Estimated by a model fitted to DFT

Formula  Symmetry  System  Functional  Result
4H-SiC  P63mc  nearest-neighbor pair of Mg at a C site and Br in place of one Si atom  ML-HSE06  charge-conserving binding energy for Br_Si(+1) + Mg_C(0) → Br_Si–Mg_C(+1) 3.47 eV
anatase TiO2  I41/amd  Nb_Ti substitutional defect and substitutional Zr on the Ti site side by side  ML-estimated HSE06  binding energy evaluated at mid-gap -0.04 eV
β-Ga2O3  -  interstitial H and a single B atom replacing Ga side by side  ML-predicted HSE06  complex binding energy for total charge +1 0.57 eV
sphalerite ZnSe  -  P on Zn's site next to interstitial H  estimated HSE06  binding energy when E_F lies at mid-gap 0.52 eV
wurtzite AlN  -  interstitial O immediately neighbouring a single Ca atom replacing Al  estimated HSE06  charge-neutral pair binding energy 0.99 eV
theta-Al2O3  -  Re on Al's site next to Zn on Al's site  ML-estimated HSE06  binding energy for Re_Al(+2) + Zn_Al(0) → Re_Al–Zn_Al(+2) 0.18 eV
zinc-blende CdTe  F-43m  C on Cd's site next to Si on Cd's site  estimated HSE06  energy released by the reaction C_Cd(0) + Si_Cd(+2) → C_Cd–Si_Cd(+2) 0.44 eV
bixbyite In2O3  -  nearest-neighbour pair of Y on the In sublattice and the Ga_In substitutional defect  ML-HSE06  association energy for Ga_In(0) + Y_In(0) → Ga_In–Y_In(0) 0.04 eV
wurtzite GaN  -  Ti substituting for Ga beside Ge at a Ga site  estimated HSE06  binding energy of the pair in charge state +1 0.04 eV
Si2N2O  Cmc21  Cl on O's site next to a vacancy of N  estimated HSE06  binding energy for E_F pinned at the conduction band's bottom 0.07 eV
2H-WSe2  -  Si atom occupying a W site next to a F interstitial  surrogate HSE06  fixed-charge binding energy for Si_W(-2) + F_i(-1) → Si_W–F_i(-3) -0.64 eV
zinc-blende GaAs  F-43m  I at an As site paired with Mg replacing a Ga atom  estimated HSE06  binding energy of the +1 complex 0.92 eV
monoclinic HfO2  -  nearest-neighbor pair of a Co atom at an interstitial site and a Ca atom occupying a Hf site  estimated HSE06  fixed-charge binding energy for Ca_Hf(-2) + Co_i(0) → Ca_Hf–Co_i(-2) 0.43 eV
cubic Y2O3  Ia-3  extra H atom between lattice sites with one Li atom in an interstitial position as its nearest neighbour  ML-predicted HSE06  binding energy of the complex formed via H_i(+1) + Li_i(+1) → H_i–Li_i(+2) -0.19 eV
monoclinic ZrO2  -  Al on Zr's site next to interstitial O  estimated HSE06  pair binding energy (Al_Zr(-1) + O_i(-2) → Al_Zr–O_i(-3)) 0.05 eV
β-Si3N4  P63/m  Ta-on-Si substitution with Ga substituting for N as its nearest neighbour  ML-predicted HSE06  binding energy of the neutral pair 1.85 eV
rutile SnO2  P42/mnm  Ga_O-Si_Sn complex  ML-HSE06  E_B (neutral) 1.28 eV
zinc-blende GaP  F-43m  first-neighbour pair formed by substitutional F on the P site and the Zn_Ga substitutional defect  surrogate HSE06  association energy for F_P(+2) + Zn_Ga(-1) → F_P–Zn_Ga(+1) 1.29 eV
tetragonal SnO  -  Ti on Sn's site next to Y on Sn's site  ML-predicted HSE06  pair binding energy (Ti_Sn(0) + Y_Sn(+1) → Ti_Sn–Y_Sn(+1)) 0.03 eV
Hf0.5Zr0.5O2 in hafnia's polar orthorhombic form, with Hf and Zr in alternate (001) planes  -  Sr occupying one Hf site and substitutional W on the Hf site on neighbouring sites  ML-estimated HSE06  binding energy (positive if they attract) (Fermi level at the conduction band's bottom) -0.85 eV
HfSiO4  I41/amd  first-neighbour pair formed by substitutional Al on the Si site and one Ge atom in place of a host Hf atom  ML-estimated HSE06  neutral-state association energy 0.59 eV
tetragonal SrTiO3  I4/mcm  Be at a site normally held by Sr in the first coordination shell of the Si-on-Sr substitution  estimated HSE06  binding energy of the pair in charge state +3 0.35 eV
alpha-quartz SiO2  P3221  nearest-neighbor pair of interstitial hydrogen and phosphorus in place of one silicon atom  estimated HSE06  binding energy (positive if they attract) (P_Si(+1) + H_i(-1) → P_Si–H_i(0)) 2.45 eV
diamond  -  N on C's site next to interstitial O  surrogate HSE06  charge-neutral pair binding energy 2.02 eV